Estimated by a model fitted to DFT

Calculations on vacancy-assisted diffusion of substitutional Si on F sites in fluorite-type CaF$_2$ (-2 charge state) with surrogate r²SCAN yield a migration barrier of 2.65 eV. With ML-estimated r²SCAN, we obtain for interstitial Si ($\mathrm{Si_{i}}$) diffusion in rutile SnO$_2$ (+2 charge state) a migration barrier of 1.13 eV. With estimated r²SCAN, we obtain for vacancy-assisted diffusion of substitutional Nb on Si sites in 3C-SiC (neutral) a migration barrier of 5.05 eV. With estimated HSE, we obtain for Nb migration by the vacancy mechanism in In2O3 (Ia-3) (bixbyite, on In's site, paired with a vacancy of In, charge -2) a migration barrier of 2.91 eV. With surrogate r²SCAN, we obtain for interstitial Fe ($\mathrm{Fe_{i}}$) diffusion in orthorhombic Si$_2$N$_2$O (+1 charge state) a migration barrier of 0.49 eV. With ML-r²SCAN, we obtain for interstitial B ($\mathrm{B_{i}}$) diffusion in polar orthorhombic HfO$_2$ (+1 charge state) a migration barrier of 1.04 eV. Calculations on As migration by the vacancy mechanism in Ga2O3 (C2/m) (β-phase, on O's site, paired with a vacancy of O, charge +1) with surrogate r²SCAN yield a migration barrier of 2.58 eV. Calculations on Mo migration by the interstitial mechanism in Y3Al5O12 (Ia-3d) (garnet, charge +2) with surrogate r²SCAN yield a migration barrier of 1.24 eV. Calculations on interstitial Al ($\mathrm{Al_{i}}$) diffusion in monoclinic ZrO$_2$ (+1 charge state) with surrogate HSE yield a migration barrier of 2.52 eV. With estimated r²SCAN, we obtain for interstitial Ru ($\mathrm{Ru_{i}}$) diffusion in wurtzite BeO (+2 charge state) a migration barrier of 2.51 eV. Calculations on interstitial Sb ($\mathrm{Sb_{i}}$) diffusion in rutile TiO$_2$ (-1 charge state) with estimated HSE yield a migration barrier of 1.1 eV. Calculations on interstitial Si ($\mathrm{Si_{i}}$) diffusion in tetragonal SnO (neutral) with estimated r²SCAN yield a migration barrier of 0.91 eV.